Estimated by a model fitted to DFT

According to ML-r²SCAN+rVV10, Cu(100)/NiS(101̄1) has a work of separation of 2.12 J/m².

At the ML-r²SCAN+rVV10 level, Pm-3m Pd3Sn(110) on Pnma LaInO3(110) (remark: this method failed a lab check: work of separation) shows a work of separation of 1.31 J/m².

According to ML-r²SCAN+rVV10, TaIr₃(110)/WSe₂(0001) (remark: this method failed a lab check: work of separation) has a work of separation of 1.5 J/m².

According to ML-r²SCAN+rVV10, Pm-3m NbRh3(100) on I41/amd BaCu2O2(001) (remark: this method failed a lab check: work of separation) has a work of separation of 2.66 J/m².

According to ML-r²SCAN+rVV10, ScSe(100)/ZrSi₂(010) has a work of separation of 3.19 J/m².

At the ML-r²SCAN+rVV10 level, hexagonal CdSe(101̄0)/SrS(100) shows a work of separation of 0.46 J/m².

At the ML-r²SCAN+rVV10 level, Cu₃Au(111) in contact with diamond-structured C(001) (remark: this method failed its lab check) shows a work of separation of 2.32 J/m².

According to ML-r²SCAN+rVV10, TiN(001) in contact with B-terminated HfB₂(0001) (remark: this method has passed no lab check, and failed one on pairs that react) has a work of separation of 2.48 J/m².

At the ML-r²SCAN+rVV10 level, Pm-3m LaCd(111) on P63/mmc MnAs(10-10) shows a work of separation of 1.99 J/m².

According to ML-r²SCAN+rVV10, AlN(112̄0)/YScO₃(110) has a work of separation of 2.69 J/m².

According to ML-r²SCAN+rVV10, Cu(111) in contact with Ti-terminated Ti₅Si₃(0001) (remark: this method has passed no lab check, and failed one on pairs that react) has a work of separation of 2.93 J/m².

According to ML-r²SCAN+rVV10, YGe₃(010)/Co₂B(101) has a work of separation of 3.58 J/m².

According to ML-r²SCAN+rVV10, IrO₂(100)/OsSb₂(010) (remark: this method failed a lab check: work of separation) has a work of separation of 2.24 J/m².

At the ML-r²SCAN+rVV10 level, Pnma GeSe(001) on Fm-3m NaCl(100) shows a work of separation of 0.17 J/m².

According to ML-r²SCAN+rVV10, BaO(100)/BaMoO₄(112) has a work of separation of 0.6 J/m².

At the ML-r²SCAN+rVV10 level, R-3c LaAlO3(10-14) on Pnma NdRhO3(100) shows a work of separation of 3.54 J/m².

According to ML-r²SCAN+rVV10, Pm-3m Ti3AlC(100) on P63mc BeO(10-10) (remark: this method failed a lab check: work of separation) has a work of separation of 1.76 J/m².

According to ML-r²SCAN+rVV10, KAs(001)/SnO₂(110) has a work of separation of 1.03 J/m².

At the ML-r²SCAN+rVV10 level, Ru(0001)/V₃S(100) shows a work of separation of 4.28 J/m².

According to ML-r²SCAN+rVV10, La(001) in contact with Ta-terminated Ta₂N(101̄1) (remark: this method has passed no lab check, and failed one on pairs that react) has a work of separation of 3.22 J/m².

At the ML-r²SCAN+rVV10 level, TmMg(100)/Ni(111) shows a work of separation of 3.63 J/m².

According to ML-r²SCAN+rVV10, P63/mmc Hf2S(0001) on P63/mmc Mg(10-11) has a work of separation of 2.5 J/m².

At the ML-r²SCAN+rVV10 level, ZnSe(100)/Cs₂S₃(010) shows a work of separation of 0.6 J/m².

According to ML-r²SCAN+rVV10, ScPd₃(110)/TaC(100) has a work of separation of 2.6 J/m².

According to ML-r²SCAN+rVV10, I4/mcm Fe2B(211) on Pm-3m MgAg(110) has a work of separation of 2.54 J/m².

According to ML-r²SCAN+rVV10, Ti₅Al₂C₃(0001)/ZrB₁₂(110) has a work of separation of 5.53 J/m².

At the ML-r²SCAN+rVV10 level, Na(100)/NbRh₃(100) shows a work of separation of 1.64 J/m².

According to ML-r²SCAN+rVV10, P4/mcc NbTe4(100) on I4/mmm Ca4Sb2O(001) (remark: this method failed a lab check: work of separation) has a work of separation of 0.49 J/m².

At the ML-r²SCAN+rVV10 level, Ni(110)/Sr₂Si(100) (remark: this method failed a lab check: work of separation) shows a work of separation of 2.33 J/m².

According to ML-r²SCAN+rVV10, RbLuS₂(101̄4)/BaSnO₃(110) has a work of separation of 0.94 J/m².

According to ML-r²SCAN+rVV10, KF(100)/SrHfO₃(010) has a work of separation of 0.85 J/m².

According to ML-r²SCAN+rVV10, Fm-3m Au(111) on Pm-3m TbHg(100) has a work of separation of 3.19 J/m².